Machine-learning estimates, not calculations

When a Ti(0001)/LiO(10-10) stack is calculated with ML-r²SCAN+rVV10 (remark: this method failed a lab check: work of separation), the work of separation is 6.2 J m-2.
When P63/mmc Re(0001) on F-43m ZnSe(100) is calculated with ML-r²SCAN+rVV10 (remark: this method failed a lab check: work of separation), the work of separation is 2 J m-2.
We ran ML-r²SCAN+rVV10 on a KCl(100)/TlF3(010) stack and found that its work of separation is 0.4 J m-2.
When Pm-3m LaPd3(111) on Fd-3m YRh2(111) is calculated with ML-r²SCAN+rVV10, the work of separation is 2.8 J m-2.
When a ZrB12(111)/ZnTe(111)A stack is calculated with ML-r²SCAN+rVV10 (remark: this method failed a lab check: work of separation), the work of separation is 1.1 J m-2.
When a NiSb2(101)/ScPtSb(100) stack is calculated with ML-r²SCAN+rVV10 (remark: this method failed a lab check: work of separation), the work of separation is 1.8 J m-2.
When Fm-3m TaC(100) on P63/mmc PtSn(10-10) is calculated with ML-r²SCAN+rVV10, the work of separation is 1.3 J m-2.
When a Hf2Si(001)/BaS(100) stack is calculated with ML-r²SCAN+rVV10 (remark: this method failed a lab check: work of separation), the work of separation is 1.3 J m-2.